Output of a DFT surrogate for real and hypothetical materials (not calculations)

We ran ML-r2SCAN on LaZnAsO (R3̄m) and found that its magnetization M is 0.000 μ_B/atom.
We ran ML-r2SCAN on K₂Na₄Sr₆Ga₃Ge₆ (P4/mmm) and found that its magnetization M is 0.000 μ_B/atom.
When PrPS₄ (I4₁/acd) is calculated with ML-r2SCAN (remark: 4f moments left out), the magnetization M is 0.000 μ_B/atom.
We ran ML-r2SCAN on Li2Hg(HF2)F4 (C2/m) and found that its magnetization M is 0.001 μ_B/atom.